Neural-network predictions:

[ML-RPBE] BaPd4Cu (F-43m), (110) surface: adsorption energy of C by RPBE = 2.19 eV
[an ML model of a dielectric-dependent hybrid with spin–orbit coupling] NaNb0.75Sb0.25O3/La0.5Y0.5ScO3 on GdScO3(001) (remark: this method failed a lab check): hole barrier from the first layer into the second = -0.16 eV
[an ML model of a learned potential] (TeO2)0.81(TiO2)0.19 glass: density = 4.61 g/cm³
[ML-r²SCAN] Y2ZnGa2O7 (Pnnm, #58) (remark: without LO-TO splitting): highest zone-center phonon frequency = 747 cm⁻¹